Predictions of a model fitted to DFT for possibly hypothetical materials (not first-principles results):

1. Mg4ZnTe5 (space group R3m): ML-r2SCAN R (below Eg) 0.161